{"compound": "non-crystalline Al20.3Ba8.4Ca8Si5.5O57.8", "method": "ML-r²SCAN+rVV10", "remark": "a learned potential made the glass", "ΔEf [eV/atom]": -3.25}
{"compound": "non-crystalline gallium-scandium-silver-tellurium (32 at.% Ga, 18 at.% Sc, 7 at.% Ag and 43 at.% Te)", "method": "ML-r²SCAN+rVV10", "remark": "a learned potential made the glass", "ΔEf [eV/atom]": -0.46}
{"compound": "amorphous iron-cobalt-boron (56 at.% Fe, 35 at.% Co and 9 at.% B)", "method": "ML-DFT-r2SCAN", "remark": "a learned potential made the glass", "ΔEf [eV/atom]": 0.05}
{"compound": "amorphous titanium-chromium-molybdenum-phosphorus (46 at.% Ti, 23 at.% Cr, 10 at.% Mo and 21 at.% P)", "method": "ML-DFT-r2SCAN", "remark": "a learned potential made the glass", "ΔEf [eV/atom]": -0.33}
{"compound": "amorphous iron-yttrium-silicon (62 at.% Fe, 9 at.% Y and 29 at.% Si, ρ = 2.118 g/cm³)", "method": "ML-r²SCAN+rVV10", "remark": "a learned potential made the glass", "ΔEf [eV/atom]": -0.06}
{"compound": "non-crystalline germanium-tellurium-selenium (33 at.% Ge, 5 at.% Te and 62 at.% Se)", "method": "ML-r²SCAN+rVV10", "remark": "a learned potential made the glass", "ΔEf [eV/atom]": -0.17}
{"compound": "non-crystalline Si31.5K11.1O35.7N21.9", "method": "ML-r²SCAN+rVV10", "remark": "a learned potential made the glass", "ΔEf [eV/atom]": -2.11}
{"compound": "non-crystalline Zr18.8Hf10.6Sc4.8O65.9", "method": "ML-r²SCAN+rVV10", "remark": "a learned potential made the glass", "ΔEf [eV/atom]": -3.71}
{"compound": "amorphous Si62Al22B16 oxide", "method": "ML-r²SCAN+rVV10", "remark": "a learned potential made the glass", "ΔEf [eV/atom]": -2.92}
{"compound": "non-crystalline In30.7W4.9Zn1.9O62.5", "method": "ML-r²SCAN+rVV10", "remark": "a learned potential made the glass", "ΔEf [eV/atom]": -1.86}
{"compound": "non-crystalline Al26.1Zr13.4O49.6N10.9", "method": "ML-r²SCAN+rVV10", "remark": "a learned potential made the glass", "ΔEf [eV/atom]": -2.99}
{"compound": "amorphous Co84Hf16", "method": "ML-DFT-r2SCAN", "remark": "a learned potential made the glass", "ΔEf [eV/atom]": -0.03}
{"compound": "amorphous Cu71Al23Si6 oxide", "method": "ML-r²SCAN+rVV10", "remark": "a learned potential made the glass", "ΔEf [eV/atom]": -1.82}
{"compound": "non-crystalline (Al0.93Sc0.07)2O3", "method": "ML-r²SCAN+rVV10", "remark": "a learned potential made the glass", "ΔEf [eV/atom]": -3.27}
{"compound": "amorphous tungsten-tin (76 at.% W and 24 at.% Sn)", "method": "ML-DFT-r2SCAN", "remark": "a learned potential made the glass", "ΔEf [eV/atom]": 0.52}
{"compound": "amorphous iron-cobalt-phosphorus (43 at.% Fe, 19 at.% Co and 38 at.% P)", "method": "ML-DFT-r2SCAN", "remark": "a learned potential made the glass", "ΔEf [eV/atom]": -0.20}
{"compound": "non-crystalline lanthanum-carbon-hydrogen (10 at.% La, 53 at.% C and 37 at.% H, ρ = 1.864 g/cm³)", "method": "ML-r²SCAN+rVV10", "remark": "a learned potential made the glass", "ΔEf [eV/atom]": -0.12}
{"compound": "non-crystalline lanthanum-phosphorus-selenium (11 at.% La, 55 at.% P and 34 at.% Se)", "method": "ML-r²SCAN+rVV10", "remark": "a learned potential made the glass", "ΔEf [eV/atom]": -0.40}
{"compound": "non-crystalline Sr20.5Hf14.5Zr5.2O59.8", "method": "ML-r²SCAN+rVV10", "remark": "a learned potential made the glass", "ΔEf [eV/atom]": -3.49}
{"compound": "amorphous cobalt-nickel-boron (66 at.% Co, 23 at.% Ni and 11 at.% B)", "method": "ML-DFT-r2SCAN", "remark": "a learned potential made the glass", "ΔEf [eV/atom]": 0.08}
{"compound": "non-crystalline Zr23.1Si7.5B3.4O66.1", "method": "ML-r²SCAN+rVV10", "remark": "a learned potential made the glass", "ΔEf [eV/atom]": -3.38}
{"compound": "non-crystalline gallium-carbon-nitrogen-hydrogen (28 at.% Ga, 17 at.% C, 15 at.% N and 40 at.% H, ρ = 1.844 g/cm³)", "method": "ML-r²SCAN+rVV10", "remark": "a learned potential made the glass", "ΔEf [eV/atom]": -0.18}
{"compound": "amorphous Ge30Se54Te16", "method": "ML-r²SCAN+rVV10", "remark": "a learned potential made the glass", "ΔEf [eV/atom]": -0.14}
{"compound": "amorphous iron-aluminum-silicon-boron (68 at.% Fe, 8 at.% Al, 20 at.% Si and 4 at.% B)", "method": "ML-DFT-r2SCAN", "remark": "a learned potential made the glass", "ΔEf [eV/atom]": -0.08}